Surrogate-model predictions

ML-r2SCAN+rVV10 run on P63/mmc manganese arsenide (10-11)/Im-3m tungsten(111) finished: interface separation energy = 3.52 J m⁻²
ML-r2SCAN+rVV10 run on R-3 CaSnO3(10-14) on P-43m Cu3NbSe4(110) finished: interface separation energy = 1.03 J m⁻²
ML-r2SCAN+rVV10 run on Fm-3m LiBr(110) on I-42d ZnGeP2(110) finished: interface separation energy = 0.62 J m⁻²
ML-r2SCAN+rVV10 run on Fd-3m SrPd2(100) on P4/mmm Sr2Nb5O9(001) finished: interface separation energy = 1.46 J m⁻²
ML-r2SCAN+rVV10 run on Immm Sr2PdO3(001)/Pnma yttrium fluoride (101) finished: interface separation energy = 0.8 J m⁻²
ML-r2SCAN+rVV10 run on Fm-3m lithium fluoride (100)/Fm-3m calcium selenide (100) finished: interface separation energy = 0.39 J m⁻²
ML-r2SCAN+rVV10 run on Pnma hafnium monosilicide (001)/P42/mnm tantalum dioxide (110) finished: interface separation energy = 2.06 J m⁻²
ML-r2SCAN+rVV10 run on Pm-3m LiTl(100)/P21/m Bi2In4S9(100) (remark: this method failed a lab check: work of separation) finished: interface separation energy = 1.18 J m⁻²
ML-r2SCAN+rVV10 run on I4/mmm lithium cyanamide (101)/Cmc21 potassium trisulfide (100) finished: interface separation energy = 0.28 J m⁻²
ML-r2SCAN+rVV10 run on P6/mmm hafnium diboride (0001)/Pnma palladium monogermanide (011) finished: interface separation energy = 3.72 J m⁻²
ML-r2SCAN+rVV10 run on Fm-3m VN(100) on Pnma AlO2H(100) (remark: this method failed a lab check: work of separation) finished: interface separation energy = 0.67 J m⁻²
ML-r2SCAN+rVV10 run on P63/mmc ZrNi3(0001)/Fm-3m strontium fluoride (111) (remark: this method failed a lab check: work of separation) finished: interface separation energy = 0.75 J m⁻²
ML-r2SCAN+rVV10 run on I4/mcm TiSb2(101) on R-3m Ti5Al2C3(0001) finished: interface separation energy = 3.36 J m⁻²
ML-r2SCAN+rVV10 run on Fm-3m vanadium dihydride (111)/Cmmm cadmium uranate (010) (remark: this method failed a lab check: work of separation) finished: interface separation energy = 1.02 J m⁻²
ML-r2SCAN+rVV10 run on Os(0001) on Al-ended LiAlO2(101) (γ-LiAlO2 structure) (remark: this method failed a lab check: a work of adhesion's change between two substrates) finished: work of interfacial separation per unit area = 1.72 J m⁻²
ML-r2SCAN+rVV10 run on cobalt aluminide (110) on top of B-terminated aluminum diboride (0001) (remark: this method has passed no lab check, and failed one on pairs that react) finished: work of interfacial separation per unit area = 3.49 J m⁻²
ML-r2SCAN+rVV10 run on Pm-3m TbMg(100)/P21/m niobium triselenide (10-1) finished: interface separation energy = 2.94 J m⁻²
ML-r2SCAN+rVV10 run on vanadium(110) on top of Si-terminated lanthanum oxyorthosilicate (010) (remark: this method failed a lab check: a work of adhesion's change between two substrates) finished: work of interfacial separation per unit area = 1.62 J m⁻²
ML-r2SCAN+rVV10 run on P6/mmm LaZn5(10-10)/F-43m gallium arsenide (110) (remark: this method failed a lab check: work of separation) finished: interface separation energy = 1.96 J m⁻²
ML-r2SCAN+rVV10 run on R-3m Bi4Se3(0001) on Fm-3m Th(111) finished: interface separation energy = 2.08 J m⁻²
ML-r2SCAN+rVV10 run on Pnma Ru4Si3(001) on P-43m Cu3TaS4(100) (remark: this method failed a lab check: work of separation) finished: interface separation energy = 1.27 J m⁻²
ML-r2SCAN+rVV10 run on P-3m1 Sb2Te(0001)/P-3m1 samarium oxysulfide (0001) (remark: this method failed a lab check: work of separation) finished: interface separation energy = 0.4 J m⁻²
ML-r2SCAN+rVV10 run on P4/mmm NbRu(110)/P42/mnm titanium dioxide (110) (remark: this method failed a lab check: work of separation) finished: interface separation energy = 2.67 J m⁻²
ML-r2SCAN+rVV10 run on cerium(111) on top of osmium diboride (110) (remark: this method has passed no lab check, and failed one on pairs that react) finished: work of interfacial separation per unit area = 3.73 J m⁻²